Machine-learning estimates, not calculations

bixbyite In2O3, Hf on In's site next to W on In's site by ML-predicted HSE06 -> binding energy (positive if they attract) (between neutral defects) -0.53 eV
rutile GeO2, single C atom replacing Ge directly beside a vacancy on the O sublattice by ML-HSE06 -> binding energy of the complex formed via C_Ge(0) + v_O(0) → C_Ge–v_O(0) 1.11 eV